Estimates, from a fitted model

Columns: ML-estimated band gap [eV]; ML-estimated average volume per atom [Å³]
BaLa$_{0.96}$Fe$_{0.04}$O$_3$ is 2.91 17.7
SrNd$_2$Ti$_3$O$_{10}$ is 3.32 12.4
Y$_2$Nb$_2$GeO$_9$ is 4.19 12.0
Ba3Zn3Sn2P5F17 is 3.64 16.7
GdAgO$_2$ (R$\bar{3}$m, No. 166) is 3.66 17.1
CeCu4P12 is 0.64 16.9
Na$_3$ZrO$_4$ is 5.15 12.7
Li₂TiMoO₆ is 3.18 10.3
CuP$_4$ is 1.24 17.9
MgPtAu$_2$S$_4$ is 1.27 20
ordered AlAgTe$_{1.5}$Se$_{0.5}$ is 2.21 28
SrYO(GaO$_3$) is 5.01 13.8
ISbSe$_2$ (Fm$\bar{3}$m, No. 225) is 1.37 31
Al$_{0.97}$Ga$_{0.03}$P is 2.50 20
Sr$_{0.95}$Ba$_{0.05}$O is 5.49 17.3
rhodium(III) bromide (RhBr$_3$) is 1.50 26
Y$_4$O$_3$F$_6$ is 7.76 13.1
RbGdZnTe$_3$ is 2.04 34
GdN$_{0.1}$B$_{0.9}$Sb$_2$O$_8$ is 3.49 12.5
BaLa$_2$Te$_4$ is 1.48 36
As$_2$Pt$_4$Br$_3$ is 1.53 22
Na$_2$P$_3$HC$_3$O$_3$ is 3.45 15.9
Sr$_2$Sb$_{1.48}$As$_{0.52}$S$_3$O$_2$ is 2.24 23
caesium hexachloroosmate (Cs$_2$OsCl$_6$) is 1.73 30